| Compound | Symmetry | Case | Theory | Remark | Result |
|---|---|---|---|---|---|
| tetragonal AgAlS2(101) on top of cubic HfO2(110) | - | - | ML-r²SCAN+rVV10 with HSE06 band edges | - | VBO (AgAlS2 relative to HfO2) 2.27 eV |
| AlAs1−xSbx (x = 0.6875)/CdSe (substrate: InAs(001)) | - | - | ML-HSE06 with spin–orbit coupling | this method failed a lab check | CBO (CdSe relative to AlAs0.3125Sb0.6875) -1.07 eV |
| LaFe4Al4 | P42/nmc | - | ML-r²SCAN | - | predicted VBM–CBM gap 0.00 eV |
| Ba6Au2In | Immm | In migration by the interstitial mechanism, path: the easiest | ML-r²SCAN on a learned potential's paths | - | E_m 0.51 eV |
| Ba3Mn4Cu2Pd6Pt8 | P3m1 | - | ML-r²SCAN | - | predicted VBM–CBM gap 0.00 eV |
| Ba8Lu2CuPt | R32 | - | ML-r²SCAN | - | ω_p 1.43 eV |
| V12NbPt3 | Pmmm | - | ML-r²SCAN | - | ω_p 2.33 eV |
| La13.9Hf13.5Zr8.2O64.3 glass | - | - | ML-r²SCAN | a learned potential made the glass | static dielectric constant ε_0 22.6 |
| Rb2HfI4Br2 | I4/mmm | - | ML-HSE | - | predicted VBM–CBM gap 3.03 eV |
| ZnHfGeO5 | C2/c | - | ML-HSE | - | ε_∞ 3.48 |
| neodymium carbodiimide | C2/m | C self-interstitial (C_i) | ML-HSE | further charges may be stable; 4f levels left out | E(1+/0) - E_VBM 1.94 eV |
| Ru2Cu2Zn3Ge | I-42d | (110) surface | ML-RPBE | - | energy of nitrogen adsorption with the revised Perdew–Burke–Ernzerhof (RPBE) functional 0.39 eV |